A machine-learned model estimated all of the following values to approximate the stated functional; they are not calculations or measurements. Some random noise has been added.

For the Pb(111)/ZrO2(-111) (baddeleyite structure) interface with Cl impurities at 6.8e14 cm⁻² (remark: not checked against measurements), the work of adhesion (energy per area to part the interface into relaxed surfaces, leaving the impurity where the energy is lower) at the ML-predicted r2SCAN level of theory is 0.65 J/m2.
ML-predicted r2SCAN | the Pb(111)/rock salt-type MgO(110) junction incorporating N at an areal density of 6.7 nm^-2 (remark: not checked against measurements) | interfacial work of separation (both surfaces relaxed, impurity retained by the one that binds it more strongly) | about 0.08 J/m2
System: the CuPd(110)/RuO2(100) (rutile structure) junction incorporating an amount of Cr equivalent to 2/3 ML (remark: not checked against measurements); functional: ML-predicted r2SCAN; work of separation: 2.18 J/m2.
Note on W5Si3-type W5Si3(101) covered first with 11.6 atoms/nm² of N and then with Cu(001) (remark: not checked against measurements): work of separation after relaxation with ML-predicted r2SCAN is 1.61 J/m².
With ML-predicted r2SCAN, the work of separation after relaxation for an overlayer of W(110) on B-ended Mo2B(001) (CuAl2 structure) with P at a dose of 8.2e14 cm^-2 at the buried interface (remark: not checked against measurements) is 1.6 J/m².
[ML-predicted r2SCAN] The relaxed work of separation (cost per unit area of detaching the film, with the impurity on the more favourable face) for an interface holding a sheet density of 8.3e14 S atoms per cm² between Cd(0001) and rhenium diboride-type ReB2(10-10) (remark: not checked against measurements) is 0.4 J/m².
The relaxed work of separation for NiAl(110)/MgF2(100) (rutile structure) with Mg at 10.0 atoms per nm² between film and substrate (remark: this method failed a lab check: a work of adhesion's change between two substrates), according to ML-predicted r2SCAN+rVV10, is 0.6 J/m2.
This section concerns the Ga(010)/WSi2(001) (molybdenum disilicide structure) stack with an amount of F equivalent to 0.20 ML between the layers (remark: not checked against measurements), whose relaxed film-substrate work of separation in ML-predicted r2SCAN is 1.4 J/m2.
The entry for the interface between Ru(0001) and BaO-ended BaZrO3(001) (cubic perovskite structure) containing Cr at a coverage of 0.53 ML (remark: this method failed a lab check: a work of adhesion's change between two substrates) records the ML-predicted r2SCAN+rVV10 relaxed separation work as 1.7 J/m2.
The table lists the ML-predicted r2SCAN relaxed separation energy per unit area for CuAu(101) on rock salt-type LiF(001) with a sheet density of 1.1e15 C atoms per cm² between them (remark: not checked against measurements) as 0.1 J/m².
Note that the ML-predicted r2SCAN+rVV10 separation energy per unit area (after relaxation, impurity kept on the side that minimizes the energy) for the W(110)/MgO(001) (rock salt structure) interface with an amount of O equivalent to 0.33 ML (remark: this method failed a lab check: a work of adhesion's change between two substrates) is 0.9 J/m2.
